Within ML-DFT-r2SCAN, a film of RhRu on a-HfO2 (remark: a learned potential made the glass; this method failed a lab check) is found to have an effective work function of 4.50 eV.
Within ML-DFT-r2SCAN, Ti3MnZrCN4 (P6_3mc) is found to have a bulk modulus of 246 GPa.
Within ML-HSE06+SOC, In0.8125Al0.1875P0.875Sb0.125/In0.5625Al0.1875Ga0.25As on InP(001) (remark: this method failed a lab check) is found to have an electron barrier from the first layer into the second of -0.32 eV.
Within ML-r2SCAN+U, Cs2Tl2Cu3F10 (I4/m) is found to have an energy of formation of -2.19 eV/atom.